Y₂Ru₅Ga₉ (I4/mmm)
functional: ML-r2SCAN meta-GGA
daylight through a 10 nm film: 23 %